Estimates from a network trained on simulations for known or invented materials (not simulated directly):

Calculations on ruthenium replacing aluminum (RuAl) in tetragonal Al2SbAs (space group I-42d, #122) (in the growth that favours it most) with ML-r²SCAN+rVV10 with HSE06 band edges (remark: further charges may be stable) yield a defect formation energy with E_F halfway between the VBM and CBM of 3.02 eV.
With ML-r2SCAN, we obtain for CsGaCr2O8 (space group P-3m1) an effective mass of a hole (m*_h) of 2.86 mₑ.
With ML-r2SCAN, we obtain for tetragonal Ca4In8PdPt11 (space group P-4m2, #115) a Drude plasma energy ħΩ_p of 3.73 eV.
With ML-r2SCAN, we obtain for the (111) surface plane of gamma′-WCo3 a work function φ of 5.17 eV.